Estimates, from a fitted model

Table. ML-estimated volume per atom [Å³ per atom].
Hg₃SBrO₄ is 18.2
CuCoP₁.₈₄As₀.₁₆O₇ is 11.0
AuS₂O₂INF₃ is 19.3
AgLuP2S6 is 22
Gd₂FeGe₂ is 21
triclinic MnSb₂H₁₂ (P1̄) is 12.3
Si₃Sb₂O₉ is 14.0
Na₂NiCr₀.₂Fe₀.₈F₇ is 12.5
LiAs₂S₇O₆ is 18.9
MnCuSeO is 15.9
tetragonal K₃CoF₇ (P4/mbm) is 15.4
K2TeW2O9 is 15.4
Ba₄B₄PbSO₁₃ is 14.6
CuAs₂Co₃K₂O₁₀ is 13.8
Ge₀.₈₉Al₀.₁₁O₂ is 12.7
C₃O₈ is 13.8